Machine-learning estimates, not calculations

ML-estimated r2SCAN+rVV10 predicts that hexagonal Ti2InN(0001) on a tetragonal In(110) substrate has an interfacial work of separation of 3.06 J/m².
ML-estimated r2SCAN+rVV10 predicts that I4/mcm Pt3Ge(211) on P4/mmm Ca3BN3(110) (remark: this method failed a lab check: work of separation) has an interfacial work of separation of 1.84 J/m².
ML-estimated r2SCAN+rVV10 gives tetragonal CoGa3(001) on an orthorhombic TiGe2(010) substrate an interfacial work of separation of 2.67 J/m².
ML-estimated r2SCAN+rVV10 predicts that P-62m Pt2Ge(10-10) on P63/mmc Zn(0001) has an interfacial work of separation of 2.48 J/m².
ML-estimated r2SCAN+rVV10 gives tetragonal NbRu(110) on a rhombohedral PtTe(0001) substrate an interfacial work of separation of 2.39 J/m².
ML-estimated r2SCAN+rVV10 predicts that trigonal CdAs2O6(10-10) on a cubic BaSe(100) substrate has an interfacial work of separation of 0.85 J/m².
ML-estimated r2SCAN+rVV10 gives tetragonal CuAlS2(101) on a rhombohedral BaTiF6(11-20) substrate an interfacial work of separation of 0.46 J/m².
ML-estimated r2SCAN+rVV10 predicts that I4/mmm TiAl3(112) on Pm-3m TbHg(100) has an interfacial work of separation of 2.7 J/m².
ML-estimated r2SCAN+rVV10 predicts that CuPd(110)/Mo-terminated Mo2B(001) (CuAl2 type) (remark: this method has passed no lab check, and failed one on pairs that react) has an interfacial work of separation of 4.42 J/m².
ML-estimated r2SCAN+rVV10 predicts that P63/mmc VP(10-10) on P41212 Ti5Si4(101) has an interfacial work of separation of 3.3 J/m².
ML-estimated r2SCAN+rVV10 gives monoclinic Te2O5(100) on an orthorhombic PtF4(010) substrate an interfacial work of separation of 0.91 J/m².
ML-estimated r2SCAN+rVV10 gives tetragonal Ta4N5(001) on a cubic MgAg(100) substrate an interfacial work of separation of 1.74 J/m².
ML-estimated r2SCAN+rVV10 predicts that Fm-3m ThP(100) on C2/m Sb2AsS2(20-1) (remark: this method failed a lab check: work of separation) has an interfacial work of separation of 0.79 J/m².
ML-estimated r2SCAN+rVV10 predicts that cubic Nb(110) on a tetragonal Cu2CdGeTe4(110) substrate (remark: this method failed a lab check: work of separation) has an interfacial work of separation of 2.64 J/m².
ML-estimated r2SCAN+rVV10 gives tetragonal Ta3B2(100) on an orthorhombic PtGe(101) substrate an interfacial work of separation of 3.68 J/m².
ML-estimated r2SCAN+rVV10 predicts that tetragonal Cu2HgSiTe4(110) on a rhombohedral GeTe(11-20) substrate has an interfacial work of separation of 0.61 J/m².
ML-estimated r2SCAN+rVV10 gives tetragonal In(101) on a tetragonal La2Pd2O5(110) substrate (remark: this method failed a lab check: work of separation) an interfacial work of separation of 1.23 J/m².
ML-estimated r2SCAN+rVV10 predicts that cubic ZrB12(111) on a trigonal La2O3(0001) substrate (remark: this method failed a lab check: work of separation) has an interfacial work of separation of 1.92 J/m².
ML-estimated r2SCAN+rVV10 gives Cmc21 Gd3GaO6(110) on R-3 ZnTiO3(10-14) an interfacial work of separation of 1.4 J/m².
ML-estimated r2SCAN+rVV10 gives tetragonal ZrH2(101) on a monoclinic CuAl(001) substrate an interfacial work of separation of 2.23 J/m².
ML-estimated r2SCAN+rVV10 gives trigonal Ni2In3(10-10) on a cubic HfRu(111) substrate an interfacial work of separation of 3.77 J/m².
ML-estimated r2SCAN+rVV10 gives orthorhombic Zr3AlN(001) on a tetragonal NbP(101) substrate an interfacial work of separation of 4.75 J/m².
ML-estimated r2SCAN+rVV10 gives hexagonal Ru(10-10) on a tetragonal TaMoN(001) substrate an interfacial work of separation of 2.9 J/m².
ML-estimated r2SCAN+rVV10 gives orthorhombic Cr3C(010) on a hexagonal Mo2GaC(0001) substrate an interfacial work of separation of 6.23 J/m².
ML-estimated r2SCAN+rVV10 predicts that tetragonal TaP(103) on a rhombohedral Ge4As2Te7(0001) substrate (remark: this method failed a lab check: work of separation) has an interfacial work of separation of 0.58 J/m².
ML-estimated r2SCAN+rVV10 gives Pm-3m TbHg(100) on Fm-3m CoSi2(110) an interfacial work of separation of 3.44 J/m².
ML-estimated r2SCAN+rVV10 gives Ru(0001)/NaTaO3(010) (orthorhombic perovskite type) (remark: this method failed a lab check: a work of adhesion's change between two substrates) an interfacial work of separation of 0.94 J/m².
ML-estimated r2SCAN+rVV10 gives cubic Y2C3(100) on a hexagonal Os(10-10) substrate an interfacial work of separation of 3.24 J/m².
ML-estimated r2SCAN+rVV10 predicts that cubic LuIr2(111) on a cubic TiC(100) substrate has an interfacial work of separation of 3.02 J/m².
ML-estimated r2SCAN+rVV10 gives cubic ErMg(100) on a tetragonal Zr3Te(110) substrate an interfacial work of separation of 2.64 J/m².
ML-estimated r2SCAN+rVV10 gives orthorhombic Ir2Si(100) on an orthorhombic BaZnF4(110) substrate (remark: this method failed a lab check: work of separation) an interfacial work of separation of 0.71 J/m².
ML-estimated r2SCAN+rVV10 predicts that Co(0001) on MoN(10−11) (δ-MoN structure) (remark: this method has passed no lab check, and failed one on pairs that react) has an interfacial work of separation of 3.41 J/m².